# Predictions of a model fitted to DFT (not simulated directly)

A neutral Al vacancy in hexagonal Ca₂IrAl₃ (space group P6₃/mmc) (under aluminum-rich conditions) was studied in ML-r2SCAN, where its ΔEf equals 2.14 eV.
Within ML-r2SCAN+rVV10, triclinic As₂Se₃O₁₂ (space group P1̄) (remark: without LO-TO splitting) is found to have a highest phonon wavenumber at q = 0 (without LO–TO splitting) of 1003 1/cm.
the Mg (0001)/1L-PbI₂ contact was studied in ML-r2SCAN+rVV10 with HSE06 band edges (remark: this method failed a lab check), where its n-type SBH equals -0.28 eV.
Within ML-r2SCAN, the (221) surface of Lu3HgN (space group Pm-3m) is found to have a vacuum work function of 3.19 eV.
Within ML-r2SCAN, a (011)-oriented orthorhombic hafnium tungstate surface (space group Pma2) is found to have an ionization potential (IP) of 8.52 eV.
cubic diiron boride (space group P4₁32) was studied in ML-PBEsol, where its ρ(300 K) equals 44.0 μΩ·cm.
Li2CaPbF8 (space group I-4) was studied in ML-r2SCAN, where its formation energy from the elements equals -3.05 eV/atom.
orthorhombic ordered Mg₀.₇₅Cd₀.₂₅O (space group Pmn2₁) was studied in ML-r2SCAN, where its ε∞ (r2SCAN) equals 3.26.
Within ML-r2SCAN+rVV10, a-Te₀.₅₂Ti₀.₄₈ (remark: a learned potential made the glass) is found to have a density of 5.23 g/cm³.
Within an ML model of the study of a defect (r2SCAN+rVV10, against HSE06's band edges), a substitutional W impurity at the Al site in tetragonal ordered AlSb₀.₅As₀.₅ (space group I4̄2d) (remark: further charges may be stable) is found to have a defect formation energy E_f (EF at midgap, most favorable chemical potentials) of 3.21 eV.
Within ML-r2SCAN with hybrid band edges, the 4H-SiC–amorphous N₀.₇Sm₀.₃O₂.₂ interface (remark: a learned potential made the glass; this method failed a lab check; 4f levels left out) is found to have a conduction band discontinuity (N₀.₇Sm₀.₃O₂.₂ relative to 4H-SiC) of 1.39 eV.
hexagonal MoRe₃N₂ (space group P6̄m2) was studied in ML-r2SCAN, where its ρ(300 K) equals 16.4 μΩ·cm.
ZnIn₂Se₄ (100) (I4̄)/CaF₂ (111) (Fm3̄m) was studied in ML-r2SCAN+rVV10 with HSE06 band edges, where its VBO (ZnIn₂Se₄ relative to CaF₂) equals 2.92 eV.
Within ML-PBEsol, cubic Co₇Pt (space group Fm3̄m) is found to have a ρ(300 K) of 4.31 μΩ·cm.
a-Sr₀.₅₉Si₀.₃₈Sc₀.₀₃Ox was studied in ML-r2SCAN (remark: a learned potential made the glass), where its energy of formation equals -3.20 eV/atom.
Within ML-r2SCAN with HSE06's shift, a-Se₀.₆₃Si₀.₃₁Sn₀.₀₆ (remark: a learned potential made the glass; this method failed a lab check) is found to have a predicted Tauc gap energy ET of 2.24 eV.
amorphous P2Si2O9 on Si3Ge was studied in ML-r2SCAN with hybrid band edges (remark: a learned potential made the glass; this method failed a lab check), where its conduction band discontinuity (P₂Si₂O₉ relative to Si₃Ge) equals 3.67 eV.
orthorhombic NaInSi (space group Pnma) was studied in ML-r2SCAN, where its predicted Eg equals 0.00 eV.
Within ML-r2SCAN, amorphous Co52B22Zr26 (remark: a learned potential made the glass) is found to have a density of 7.58 g/cm³.
tetragonal KRh₂P₄ (space group I4/mmm) was studied in ML-r2SCAN, where its modulus of rigidity (G) equals 51 GPa.
Within ML-HSE06 + SOC, the interface of AlP₀.₁₂₅As₀.₈₇₅ with Ge₀.₄₀₆₂₅Si₀.₅₉₃₇₅, coherently strained to (001)-oriented Ge (remark: this method failed a lab check) is found to have a VBO (AlAs₀.₈₇₅P₀.₁₂₅ relative to Si₀.₅₉₃₇₅Ge₀.₄₀₆₂₅) of -0.81 eV.
Be on C's site in B5C2 (space group C2) (in the growth that favours it most) was studied in ML-r2SCAN with HSE06 band edges (remark: further charges may be stable), where its midgap formation energy equals 1.88 eV.
In (110) (I4/mmm) deposited on AgInTe₂ (110) (I4̄2d) was studied in ML-r2SCAN+rVV10 with HSE06 band edges (remark: this method failed a lab check), where its n-type SBH equals 0.20 eV.
AgBiIn4O8 (space group R3m) was studied in ML-r2SCAN, where its effective mass of holes equals 4.3 m_0.
Within ML-r2SCAN, tetragonal MgTa₂Pd₉ (space group I4/mmm) is found to have a plasma energy ħω_p of 3.12 eV.
Within ML-r2SCAN+rVV10, a (001)-oriented orthorhombic CsLaHgTe₃ surface (space group Cmcm) is found to have an ionization potential (IP) of 4.78 eV.
rhombohedral Ni₃Mn₂GeO₈ (space group R3m) was studied in ML-r2SCAN+U and HSE06, where its electronic part of the relative permittivity (εel) equals 5.23.
The (0001) surface of PdSn (space group P63/mmc) was studied in ML-r2SCAN, where its r2SCAN Ead(NH₃) equals -0.69 eV.
Within ML-r2SCAN, tetragonal TbZn₃ (space group P4₂/mnm) (remark: 4f levels left out) is found to have a predicted Eg of 0.00 eV.
monoclinic ordered SrTi₀.₅Zr₀.₅As₂ (space group P2/m) was studied in ML-r2SCAN+rVV10, where its formation energy from the elements equals -1.26 eV/atom.
Fm-3m Pd(111) on Pnma LaInO3(110), fit 2 was studied in ML-r2SCAN+rVV10 (remark: this method failed a lab check), where its work of separation equals 1.51 J m⁻².
ZrSi (010) (Cmcm) deposited on PbSe (100) (Fm3̄m) was studied in ML-r2SCAN+rVV10 with HSE06 band edges (remark: this method failed a lab check), where its n-type SBH equals -0.13 eV.